monoclinic Y$_{3}$Al$_{3}$Cr$_{2}$Ga$_{4}$O$_{18}$ in Cc, monoclinic by ML-DFT-HSE06 -> optical dielectric constant 3.78
rhombohedral Sr$_{3}$ScCrO$_{6}$ in R$\bar{3}$c, rhombohedral by ML-r²SCAN+U and HSE06 -> optical dielectric constant 3.85
MnSO4·H2O in C2/c by ML-DFT-HSE06 -> optical dielectric constant 2.52
hexagonal NiCN$_{2}$ in P6$_{3}$/mmc, hexagonal by ML-r²SCAN and HSE06 -> optical dielectric constant 5.24
Cd5SeS4 in R3m by ML-r²SCAN and r²SCAN+rVV10 -> optical dielectric constant 5.69
orthorhombic ordered Sc$_{0.5}$Al$_{0.5}$N in Pmc2$_{1}$, orthorhombic by ML-r²SCAN and r²SCAN+rVV10 -> optical dielectric constant 5.33
trigonal BaTi$_{21}$V$_{6}$O$_{46}$ in P31m, trigonal by ML-DFT-HSE06 -> optical dielectric constant 5.98
orthorhombic Hg$_{2}$LaAlS$_{5}$ in Cmc2$_{1}$, orthorhombic by ML-DFT-HSE06 -> optical dielectric constant 6.24
orthorhombic C$_{8}$H$_{8}$K$_{2}$O$_{8}$Zn in Pna2$_{1}$, orthorhombic by ML-DFT-HSE06 -> optical dielectric constant 2.37
cubic Rb$_{3}$LiSb$_{3}$Te$_{5}$ in P2$_{1}$3, cubic by ML-DFT-r2SCAN -> electronic contribution to the dielectric constant from r2SCAN 6.88
orthorhombic La$_{2}$SiO$_{5}$ in Pbcn, orthorhombic by ML-DFT-HSE06 -> optical dielectric constant 3.44
tetragonal Ba$_{2}$Al$_{2}$V$_{9}$O$_{22}$ in I4$_{1}$md, tetragonal by ML-DFT-r2SCAN -> electronic contribution to the dielectric constant from r2SCAN 5.54
Mg14TiVO16 in P4/mbm by ML-r²SCAN+U and HSE06 -> optical dielectric constant 3.24
rhombohedral NaMgVAs$_{2}$O$_{8}$ in R$\bar{3}$, rhombohedral by ML-r²SCAN+U and HSE06 -> optical dielectric constant 3.08
ZnAlSbS in R3m by ML-r²SCAN and r²SCAN+rVV10 -> optical dielectric constant 7.72
rhombohedral NiTi$_{4}$(AsO$_{4}$)$_{6}$ in R$\bar{3}$, rhombohedral by ML-r²SCAN+U and HSE06 -> optical dielectric constant 3.57
YAgOTe in P4/nmm by ML-DFT-HSE06 -> optical dielectric constant 7.29
triclinic Ba$_{2}$As$_{2}$O$_{7}$ in P$\bar{1}$, triclinic by ML-DFT-HSE06 -> optical dielectric constant 2.88
RbGdW2O8 in P2/c by ML-DFT-HSE06 -> optical dielectric constant 3.60
orthorhombic BaSrSb$_{4}$Te$_{8}$ in Cmcm, orthorhombic by ML-DFT-HSE06 -> optical dielectric constant 19.0
triclinic Cs$_{12}$Te$_{5}$Pt$_{3}$W in P1, triclinic by ML-DFT-r2SCAN -> electronic contribution to the dielectric constant from r2SCAN 4.72
triclinic FeSbO$_{2}$Cl in P1, triclinic by ML-DFT-HSE06 -> optical dielectric constant 4.44
Na2Y4O7 in P-1 by ML-DFT-r2SCAN -> optical dielectric constant 3.40
hexagonal BiMnPO$_{6}$ in P6$_{3}$, hexagonal by ML-DFT-HSE06 -> optical dielectric constant 5.02